Calculated results with some random noise added

Q: What does approximate HSE06 give for an oxygen vacancy adjacent to a scandium atom occupying a hafnium lattice site in orthorhombic hafnium oxide (space group No. 29)?
A: The (−1/0) charge transition level above the VBM is 3.43 eV.

Task: estimate the approximate HSE06 result for a nitrogen atom occupying an oxygen lattice site adjacent to a nitrogen atom occupying an oxygen lattice site in m-zirconia.
Answer: (+3/+4) charge transition level above the VBM 1.58 eV

Q: What does approximate HSE06 give for a tungsten atom occupying an indium lattice site adjacent to a nitrogen atom occupying an oxygen lattice site in c-indium oxide?
A: The (+2/+4) charge transition level above the VBM is 0.6 eV.

Task: estimate the approximate HSE06 result for a hydrogen interstitial defect adjacent to silicon on the carbon site in 4H-silicon carbide.
Answer: (−1/+1) charge transition level above the VBM 1.96 eV